Surrogate-model predictions

1. film of Ta2Se(001) [P4/nmm] on Fe4N(100) [Pm-3m]: estimated r2SCAN+rVV10 W_sep 1.7 J m-2
2. film of Ta2N(11-2-1) [P-31m] on ZnF2(101) [P4_2/mnm]: estimated r2SCAN+rVV10 (remark: this method failed a lab check: work of separation) W_sep 1.8 J m-2
3. film of Zn(0001) [P6_3/mmc] on Co2Si(100) [Pnma]: estimated r2SCAN+rVV10 W_sep 3.2 J m-2
4. film of ZrSi(001) [Cmcm] on PrB6(111) [Pm-3m]: estimated r2SCAN+rVV10 W_sep 2 J m-2
5. P-3m1 HfTe2(0001) on P-6m2 NbN(10-10): estimated r2SCAN+rVV10 W_sep 0.4 J m-2
6. P-3m1 Ba3MgNb2O9(0001) on F-43m SiGe(110): estimated r2SCAN+rVV10 W_sep 1.1 J m-2
7. Au(001)–ThO2(110) (fluorite structure) interface: estimated r2SCAN+rVV10 (remark: this method failed a lab check: a work of adhesion's change between two substrates) W_sep 1 J m-2
8. Im-3m Nb(100) on I-42m Ag2BaGeS4(001): estimated r2SCAN+rVV10 (remark: this method failed a lab check: work of separation) W_sep 3 J m-2
9. Cmcm TaB(001) on Fm-3m Rh(111): estimated r2SCAN+rVV10 W_sep 5.2 J m-2
10. P4/mmm TiAl(110) on P63/mmc TaS2(0001): estimated r2SCAN+rVV10 W_sep 2.1 J m-2
11. P63/mmc Hf(10-11) on Fd-3m Si(110): estimated r2SCAN+rVV10 (remark: this method failed a lab check: work of separation) W_sep 3.7 J m-2
12. P-3m1 TiTe2(0001) on Fm-3m Rh(110): estimated r2SCAN+rVV10 W_sep 1.9 J m-2
13. film of PtGe2(110) [Pnnm] on CuInO2(11-20) [R-3m]: estimated r2SCAN+rVV10 (remark: this method failed a lab check: work of separation) W_sep 1.3 J m-2
14. film of YB6(110) [Pm-3m] on Nb3Se4(10-10) [P6_3/m]: estimated r2SCAN+rVV10 W_sep 1.9 J m-2
15. film of Ti2AlC(0001) [P6_3/mmc] on Ti3O(10-10) [P-31c]: estimated r2SCAN+rVV10 W_sep 3.5 J m-2
16. Ba(110)–YTaO4(010) (M′-fergusonite structure) interface: estimated r2SCAN+rVV10 (remark: this method failed a lab check: a work of adhesion's change between two substrates) W_sep 0.9 J m-2